| crystal | functional | remark | electron Schottky barrier [eV] |
|---|---|---|---|
| monolayer Bi2Te3 on Os(0001) | ML-r2SCAN+rVV10 with HSE06 band edges | this method failed a lab check | -0.7 |
| 1L-BiOI in contact with RuAl (110) | ML-r2SCAN+rVV10 with HSE06 band edges | this method failed a lab check | -0.5 |
| monolayer WS2 on Ti3C2Cl2 | ML-r2SCAN+rVV10 with HSE06 band edges | this method failed a lab check | 0.8 |
| 1L-PtSe2 in contact with Tl (10-10) | ML-r2SCAN+rVV10 with HSE06 band edges | this method failed a lab check | 0.6 |
| 1L-phosphorene in contact with NbSe2 | ML-r2SCAN+rVV10 with HSE06 band edges | this method failed a lab check | 1.3 |
| monolayer α-In2Se3 (tetrahedral In down) on Co(10-10) | ML-r2SCAN+rVV10 with HSE06 band edges | this method failed a lab check | 0.2 |
| 1L-MoSi2N4 in contact with Cu (100) | ML-r2SCAN+rVV10 with HSE06 band edges | this method failed a lab check | 0.1 |
| 1L-GeS in contact with Ni (111) | ML-r2SCAN+rVV10 with HSE06 band edges | this method failed a lab check | 0.9 |
| 1L-MoSi2N4 in contact with Td-MoTe2 | ML-r2SCAN+rVV10 with HSE06 band edges | this method failed a lab check | 1.0 |
| 1L-GaTe in contact with Sb (0001) | ML-r2SCAN+rVV10 with HSE06 band edges | this method failed a lab check | 0.5 |
| monolayer WSSe (S side down) on Sn(101) | ML-r2SCAN+rVV10 with HSE06 band edges | this method failed a lab check | 0.5 |
| 1L-Bi2Se3 in contact with Sn (100) | ML-r2SCAN+rVV10 with HSE06 band edges | this method failed a lab check | -0.8 |